| crystal | space group | functional | remark | result |
|---|---|---|---|---|
| amorphous Hf70Nb19B11 oxide | - | ML-r²SCAN with HSE06's shift | a learned potential made the glass; this method failed a lab check | RI at 633 nm 2.09 |
| CaZrPt2As2 | P63/mmc | ML-r²SCAN | - | energy width ΔE of the hyperbolic window 0.00 eV |
| Zn2Pt3O8 | C2/m | ML-r²SCAN | - | estimated derivative of the band gap with respect to ln V -1.7 eV |
| CsLi2AuO2 | Pnnm | ML-r²SCAN | - | VB1–VB2 splitting 0.00 eV |